Rough figures, taken from calculations and perturbed at random.

The approximate r2SCAN number for the lowest energy found relative to the nearest pair (charge -3, 4.51 Å apart) of the vacancy–O complex (V$_{Ca}$–O$_{F}$) in cubic calcium difluoride (remark: O_F–v_Ca(-3) may not be converged; O_F–v_Ca can rearrange into a lower defect) is about -0.9 eV.
Approximate dielectric-dependent hybrid with spin–orbit coupling electron barrier from the first layer into the second for the junction between PbSnO$_3$ and KTaO$_3$, strained to KTaO$_3$ (001) (remark: this method failed a lab check: barrier for electrons): about -0.30 eV.
We report the approximate r2SCAN transition level above valence band (+1/-2) for the vacancy–Zr complex (V$_{In}$–Zr$_{In}$) in c-indium sesquioxide (remark: the host may rearrange around Zr_In–v_In(+1)) as about 0.93 eV.
Here the electron barrier from the lower sheet into the upper for WSSe on Mo0.25W0.75S2 is given by approximate r²SCAN+rVV10 with HSE06 band edges as about 0.76 eV.
